Surrogate-model predictions

At the estimated r2SCAN+rVV10 level, P-3m1 Rb2PtC2(10-10) on P-3m1 CaI2(0001) shows a work of separation (WoS) of 0.17 J m⁻².